Approximate values from a learned model for real and hypothetical materials (not first-principles results)

According to ML-r²SCAN, Ta2V2C3 (space group R-3m) has a ħω_p of 4.3 eV.